Rough figures, taken from calculations and perturbed at random

monoclinic HfO2, zirconium replacing a hafnium atom next to the oxygen vacancy by approximate HSE06 -> binding energy (attraction positive) for Zr_Hf(0) + v_O(-1) → Zr_Hf–v_O(-1) 0.26 eV
α-Al2O3 (space group R-3c), C on O's site next to Zn on Al's site by approximate HSE06 -> reaction energy gain for C_O(+3) + Zn_Al(-1) → C_O–Zn_Al(+2) 2.02 eV